The numbers that follow are not calculations or measurements: all are machine-learned estimates of what the specified method would give. Some random noise has been added.

For one F atom in place of a host O atom adjacent to the C-on-La substitution in rhombohedral LaAlO3, ML-predicted HSE06 gives the pair dissociation energy (energy needed to split the neutral pair into isolated neutral defects) as 1.25 eV.
For the neutral-pair binding energy (positive when the pair is more stable than its separate neutral parts) of a pair of adjacent defects in quartz-type GeO2 comprising a vacancy on the O sublattice and one O atom in an interstitial position, ML-predicted HSE06 yields 5.93 eV.
The predicted pairwise binding energy for C occupying one O site next to La occupying one Sn site in rutile SnO2 (remark: all defects neutral), using ML-predicted HSE06, is 1.1 eV.
What does ML-predicted HSE06 give for the pair binding strength (energy by which the neutral pair lies below its separate neutral constituents) of the first-neighbour pair formed by Sb at a site normally held by O and Co at a site normally held by Al in θ-Al2O3? about 0.92 eV.
Based on ML-predicted HSE06, the pair dissociation energy (energy needed to split the neutral pair into isolated neutral defects) for a single Ru interstitial and Sb occupying one N site on neighbouring sites in GaN is estimated at 1.1 eV.
With ML-predicted HSE06, the pair binding energy (neutral charge states, negative if unbound) for bulk hexagonal BN with interstitial H sitting right next to a single Zr interstitial is 3.1 eV.
Modelling the Mo monovacancy immediately neighbouring the Al-on-Mo substitution in monolayer MoS2 with ML-predicted HSE06, one finds that the pair dissociation energy (energy needed to split the neutral pair into isolated neutral defects) is 0.2 eV.
In the case of substitutional H on the As site immediately neighbouring Te occupying one As site in GaAs, the pairing energy (isolated neutral defects minus neutral pair, positive if bound) from ML-predicted HSE06 is 1.19 eV.
For a system consisting of polar orthorhombic HfO2 with O at an interstitial site sitting right next to the Se-on-O substitution, the ML-predicted HSE06 defect binding energy (pair and separate parts all uncharged, positive means bound) is 0.2 eV.
